NiCr2O7 (space group P21/c); ML-r2SCAN+U; average electron effective mass 7.9 mₑ
K2MnGeCl6 (space group R3); ML-r2SCAN+U+rVV10; average electron effective mass 1.63 mₑ
Bi1 Co1 S1 (space group P2$_{1}$3); ML-DFT-r2SCAN; average electron effective mass 2.14 mₑ
C6H4Cl2Bi2NiS (space group Pmma); ML-r2SCAN+rVV10; average electron effective mass 0.89 mₑ